Output of a DFT surrogate for real and hypothetical materials (not first-principles results)

When YIn/InAlAs2 (110) is calculated with ML-r²SCAN, the interfacial energy per unit area (γ_int) is -0.63 J m⁻². When Yb3Ge5/AlGaN2 (0001) is calculated with ML-r²SCAN, the interfacial energy per unit area (γ_int) is 1.36 J m⁻². We ran ML-r²SCAN on Sc5Si3/β-Ga2O3 (010) and found that its interfacial energy per unit area (γ_int) is -2.64 J m⁻². We ran ML-r²SCAN on YSb/Si (100), with S segregated at the interface and found that its interfacial energy per unit area (γ_int) is 0.64 J m⁻².